These calculated values have been blurred a little, so none is exact.

The approximate r2SCAN meta-GGA value of the conduction-band offset (Al0.5Ga0.5As minus GaAs) for the Al0.5Ga0.5As/GaAs(001) heterojunction is 0.21 eV.
The approximate r²SCAN+rVV10 number for the interfacial work of separation of AlF3 (01-12)/HfO2 (001) [Pbca] is 1.2 J m⁻².
Property: per-defect segregation energy; system: a (10-12) grain boundary in Ru with O substituted at the small-volume site; approximate r2SCAN meta-GGA value: about -1.75 eV.
Going by approximate r2SCAN meta-GGA, the binding energy of the complex for C_N (q = -1) + Ge_Ga (q = +1) ⇌ (C_N-Ge_Ga) (q = 0) (positive if bound) for a substitutional germanium impurity at the gallium site next to a substitutional carbon impurity at the nitrogen site in wurtzite GaN should be about 1.32 eV.
Within the approximate r2SCAN meta-GGA approximation, the solute energy measured from the principal interface site (substitutional for In, third InP atomic plane) for Be replacing Ga or In at the interface of In0.5Ga0.5As grown on InP(001) (impurity sheet density 1.43×10¹⁴ cm⁻²) takes the value about 0.2 eV.
The table lists the approximate r2SCAN meta-GGA activation energy for diffusion for V_Nb-mediated Sn_Nb diffusion in bcc Nb as 3.27 eV.
For a system consisting of a substitutional titanium impurity at the magnesium site next to a substitutional scandium impurity at the magnesium site in cubic MgO (Fm-3m), the approximate r2SCAN meta-GGA energy of the lowest-lying structure found with net charge +3 and pair distance 4.21 Å, referenced to the closest pair is about -0.28 eV.
Going by approximate r2SCAN meta-GGA, the metastable charge-state transition level (-/2-) referenced to the VBM for a native nitrogen interstitial next to a substitutional silicon impurity at the aluminum site in wurtzite AlN (P63mc) (remark: the host may rearrange around Si_Al–N_i(-2)) should be about 3.30 eV.
Applied to Mg in place of Al or In at the interface of In0.5Al0.5As on InP(001) (0.72×10¹⁴ per cm²), approximate r2SCAN meta-GGA gives the interfacial segregation energy relative to bulk In0.5Al0.5As as about 0.0 eV.
Approximate r2SCAN meta-GGA puts the interfacial segregation energy relative to bulk Si0.5Ge0.5 for S_Ge or S_Si at the Si0.5Ge0.5/Si(111) interface (impurity sheet density 1.95×10¹⁴ cm⁻²) (remark: the alloy is an ordered stand-in) at -0.2 eV.
In the case of R32 Ni3Se2(11-20) on Cmc21 Mg2PN3(100) (remark: this method failed a lab check: a barrier's change between two metals on one substrate), the Schottky barrier to the conduction band from approximate r²SCAN+rVV10 with HSE06 band edges is 3.2 eV.
Going by approximate HSE06 hybrid DFT, the interfacial segregation energy relative to bulk In0.5Ga0.5P for substitutional Mg on the Al, Ga or In site at the In0.5Al0.5P/In0.5Ga0.5P(001) heterointerface (impurity sheet density 1.55×10¹⁴ cm⁻²) should be 0.1 eV.
With the approximate r2SCAN meta-GGA functional, the E_f^vac for Zn migration by the vacancy mechanism in Cu (Fm-3m, fcc, on Cu's site, paired with a vacancy of Cu) works out to about 0.89 eV.
The value we adopt for the approximate HSE06 with spin–orbit coupling conduction-band offset (second layer minus the first layer) of the InxGa1−xP (x = 0.625)/In0.3125Ga0.6875As0.3125P0.6875 heterojunction, coherently strained to (001)-oriented GaAs is about -0.19 eV.
The approximate HSE06 hybrid DFT prediction for the binding energy of the complex for n-type limit, E_F = E_c (positive if bound) of an arsenic vacancy next to a substitutional oxygen impurity at the arsenic site in zincblende GaAs (F-43m) (remark: O_As–v_As(-2) can rearrange into a lower defect; the host may rearrange around O_As–v_As(-2); O_As–v_As can rearrange into a lower defect; the host may rearrange around O_As(-1); v_As can rearrange into a lower defect) is 0.7 eV.
